Approximate values from a learned model for possibly hypothetical materials (not first-principles results).

| crystal | functional | remark | ΦBn [eV] |
|---|---|---|---|
| As (0001)–α-In2Se3 monolayer (tetrahedral In down) interface | ML-r2SCAN+rVV10 with HSE06 band edges | this method failed a lab check | 0.57 |
| Sb (01-12)–PtSe2 monolayer interface | ML-r2SCAN+rVV10 with HSE06 band edges | this method failed a lab check | 0.59 |
| IrTe2–GaTe monolayer interface | ML-r2SCAN+rVV10 with HSE06 band edges | this method failed a lab check | 1.06 |
| 1T-TaSe2–GaTe monolayer interface | ML-r2SCAN+rVV10 with HSE06 band edges | this method failed a lab check | 1.27 |
| Rh (111)–BiOBr monolayer interface | ML-r2SCAN+rVV10 with HSE06 band edges | this method failed a lab check | -0.33 |
| Td-WTe2–BiOI monolayer interface | ML-r2SCAN+rVV10 with HSE06 band edges | this method failed a lab check | -0.10 |
| Pt (100)–HfSe2 monolayer interface | ML-r2SCAN+rVV10 with HSE06 band edges | this method failed a lab check | 0.49 |
| Sb (01-12)–WSi2N4 monolayer interface | ML-r2SCAN+rVV10 with HSE06 band edges | this method failed a lab check | 1.11 |
| Pd (110)–SnSe2 monolayer interface | ML-r2SCAN+rVV10 with HSE06 band edges | this method failed a lab check | 0.18 |
| IrTe2–WSe2 monolayer interface | ML-r2SCAN+rVV10 with HSE06 band edges | this method failed a lab check | 1.24 |
| monolayer PbI2 on Ru(11-20) | ML-r2SCAN+rVV10 with HSE06 band edges | this method failed a lab check | 0.65 |
| TiN (110)–PdS2 monolayer interface | ML-r2SCAN+rVV10 with HSE06 band edges | this method failed a lab check | 0.86 |
| Mo (111)–WSSe monolayer (S side down) interface | ML-r2SCAN+rVV10 with HSE06 band edges | this method failed a lab check | 0.65 |
| monolayer GeS on Nb2CS2 | ML-r2SCAN+rVV10 with HSE06 band edges | this method failed a lab check | 2.15 |
| TiN (100)–WSSe monolayer (Se side down) interface | ML-r2SCAN+rVV10 with HSE06 band edges | this method failed a lab check | 0.27 |
| Au (111)–WSi2N4 monolayer interface | ML-r2SCAN+rVV10 with HSE06 band edges | this method failed a lab check | 1.56 |